Machine-learning estimates, not calculations

compound	space group	system	method	remark	result
β-Ga2O3	-	O_i defect as a nearest neighbour of the Ga vacancy	ML-HSE06	shallow levels aren't counted	-1/-2 charge-state transition energy above the VBM 2.46 eV
In0.5Ga0.5As, with In and Ga in alternate (001) planes (the real alloy is mostly random)	-	substitutional Sc on the Ga site and an extra F atom between lattice sites on neighbouring sites	surrogate HSE06	-	binding energy for E_F pinned at the conduction band's bottom 0.37 eV
4H-SiC	-	Ga on C's site next to interstitial Na	ML-predicted HSE06	shallow levels aren't counted	+1/0 level below the conduction band minimum 2.36 eV
monoclinic HfO2	-	As on O's site next to Ba on Hf's site	ML-estimated HSE06	shallow levels aren't counted	+3/+1 thermodynamic level below the CBM 3.37 eV
wurtzite GaN	P63mc	complex of a tungsten atom occupying a gallium site and an extra, interstitial chlorine atom	estimated HSE06	shallow levels aren't counted	0/-1 charge-state transition energy above the VBM 3.19 eV
wurtzite AlN	-	Li occupying one Al site and the As_Al substitutional defect side by side	ML-predicted HSE06	-	complex binding energy, As_Al(0) + Li_Al(-2) → As_Al–Li_Al(-2) 0.34 eV
monoclinic ZrO2	-	nearest-neighbor pair of interstitial H and Zn in place of one Zr atom	ML-estimated HSE06	-	pair binding energy at total charge +1 0.66 eV
SiGe, ordered as zinc blende (the real alloy is random)	-	nearest-neighbour configuration of substitutional Pd on the Ge site and the Si monovacancy	ML-HSE06	shallow levels aren't counted	E(-1/-2) − E_VBM 0.64 eV
wurtzite BeO	P63mc	interstitial Co next to interstitial Cr	surrogate HSE06	-	binding energy (attraction positive) for Co_i(-1) + Cr_i(-2) → Co_i–Cr_i(-3) 0.61 eV
CdTe	-	Zr(i) with charge +4, zinc-blende	surrogate HSE06	-	diffusion barrier 1.51 eV
θ-Al2O3	-	Mg on Al's site next to S on O's site	ML-HSE06	shallow levels aren't counted	thermodynamic +2/+1 level above the valence band 0.94 eV
rutile SnO2	-	W on the Sn sublattice and the Sn monovacancy on neighbouring sites	estimated HSE06	-	binding energy (positive if they attract) (between neutral defects) 3.78 eV
zinc-blende ZnTe	-	Be substituting for Zn immediately neighbouring a single Sb atom replacing Zn	surrogate HSE06	shallow levels aren't counted	0/-1 level, VBM-referenced 1.4 eV
wurtzite ZnO	-	complex of Hf occupying one Zn site and the O monovacancy at nearest-neighbour separation	surrogate HSE06	-	stabilization energy of the pair in Hf_Zn(+2) + v_O(0) → Hf_Zn–v_O(+2) -0.36 eV
c-In2O3	-	nearest-neighbour pair of the K_i defect and the O interstitial	ML-estimated HSE06	-	defect-pair binding energy for K_i(+1) + O_i(+1) → K_i–O_i(+2) -0.17 eV
LaAlO3	R-3c	vanadium migration by the interstitial mechanism, rhombohedral, charge +2	ML-estimated HSE06	-	migration barrier 2.31 eV